## CsCaZn2(BO3)2F (space group P-31c), at 300 K
ML-DFT (r2SCAN) results
median free path (heat carriers): 15 nm

## Zn₂Co₃O₈ (space group P6₃mc), temperature: 300 K
ML-r2SCAN+U results
median free path (heat carriers): 83 nm